Estimates, from a fitted model

# ML-estimated room-temperature thermal conductivity [W m⁻¹ K⁻¹]; ML-estimated linear thermal expansion coefficient [10⁻⁶/K]
Cu3NbS3.33Se0.67, 2.86 11.3
Tl3BiSe6, 0.434 18.4
CrCuBiS, 1.58 13.7
AgK0.3In0.7Te2, 0.400 21.0
Lu2Zr2O7 (Fd-3m, No. 227), 1.82 9.0
NaEuTiO4, 3.55 10.4
Rb4GeS4, 0.73 28.9
Rb2PdO2, 2.22 20.6